Surrogate-model predictions

Compound  Functional  Separation work [J/m^2]
I4/mmm NbPd3(112) on P63/mmc Mo2GaC(0001)  ML-r2SCAN+rVV10  4.7